tetragonal Mo5OsGaSi [P4mm]
functional: ML-r2SCAN
energy of formation: -0.15 eV per atom

CsNa3In4Te8 [P42/mnm]
functional: ML-r2SCAN
electronic permittivity by r2SCAN: 6.53

glassy YZrBP (atomic ratio Y:Zr:B:P = 60:19:8:13)
functional: ML-r2SCAN
remark: a learned potential made the glass
density: 4.78 g/cm³

monoclinic InAl2N3 [Cc]
functional: ML-r2SCAN
bulk modulus: 183 GPa